Values estimated by a neural network:

melt-quenched amorphous 69.3HfO2-26.8Y2O3-3.9Nb2O5 (mol%)
functional: ML-r²SCAN
remark: a learned potential made the glass
DC dielectric constant: 19.9